Estimated by a model fitted to DFT

Within estimated HSE, a tin–boron defect pair (Sn_Hf–B_Hf) in monoclinic HfO₂ (P2₁/c, monoclinic) is found to have a binding energy (positive if they attract) (B_Hf(0) + Sn_Hf(0) → B_Hf–Sn_Hf(0)) of 0.25 eV. Vanadium (V, which isn't a vacancy) on Si's site next to a vacancy of Si in 3C-SiC (F-43m) was studied in ML-estimated HSE (remark: shallow levels aren't counted), where its transition level below conduction band (+1/0) equals 1.85 eV.